Rough figures, taken from calculations and perturbed at random.

Approximate DFT-r2SCAN segregation energy (from the interior of Si0.5Ge0.5) for substitutional Be on Ge or Si sites at the Si0.5Ge0.5/Ge(001) interface (1.55×10¹⁴ cm⁻²) (remark: the alloy is an ordered stand-in): about -0.5 eV.
Property: hole barrier from the lower sheet into the upper; system: a vertical BiOI/GeI2 heterostructure of monolayers (remark: this method failed a lab check: barrier for holes); approximate r2SCAN+rVV10 with HSE06 band edges value: 0.90 eV.
For Br_i diffusion in titania (P42/mnm, rutile, singly positive), the migration barrier (in all three dimensions) at the approximate DFT-r2SCAN level of theory is about 1.3 eV.
The entry for the Cl_O–S_O center in β-gallia (C2/m) records the approximate DFT-r2SCAN metastable transition level above valence band (+4/+3) as -0.64 eV.
The electron barrier from the first layer into the second obtained with approximate HSE06 with spin–orbit coupling for the Ga0.3125In0.6875Sb/InSb heterojunction, strained to In0.8125Al0.1875Sb (110) (remark: a layer has next to no gap) is 0.11 eV.
Approximate DFT-HSE06 puts the partition energy (inside AlAs less inside GaAs) for Bi_As at the AlAs/GaAs(001) interface (1.56×10¹⁴ cm⁻²) at 0.4 eV.
The value we adopt for the approximate DFT-HSE06 segregation energy (from the interior of InP) of substitutional Bi on the As or P site at the In0.5Al0.5As/InP(001) heterointerface (1.43×10¹⁴ cm⁻²) is about -0.1 eV.
We consider the H_i–O_i center in alpha-aluminium oxide (R-3c), for which the approximate DFT-r2SCAN transition level above valence band (+2/+1) is about -0.37 eV.
Approximate DFT-HSE06 metastable transition level below conduction band (+6/+5) for the C_O–F_O center in monoclinic hafnium dioxide (remark: C_O–F_O(+5) may not be converged): 4.48 eV.
